Estimated by a model fitted to DFT

When the V(110)/Ti₆O(101̄0) interface is calculated with ML-r2SCAN+rVV10, the work of separation (WoS) is 4.22 J/m².
When the SrRuO₃(100)/Nb₂AlC(0001) interface is calculated with ML-r2SCAN+rVV10, the work of separation (WoS) is 3.77 J/m².
We ran ML-r2SCAN+rVV10 on the Au(111)/YPt₂(111) interface and found that its work of separation (WoS) is 3.41 J/m².
When the RuAl(110)/FeAl₃Si₂(001) interface is calculated with ML-r2SCAN+rVV10, the work of separation (WoS) is 4.02 J/m².